Estimated by a model fitted to DFT

ML-predicted HSE06 predicts that Ag substituting for Hf with the Zr-on-Hf substitution as its nearest neighbour in monoclinic HfO2 has a binding energy associated with Ag_Hf(+1) + Zr_Hf(0) → Ag_Hf–Zr_Hf(+1) of -0.01 eV.